{"formula": "BaHg3Ti4O12", "sg": "Im-3", "xc": "ML-r²SCAN", "formation enthalpy [eV atom⁻¹]": -2.42}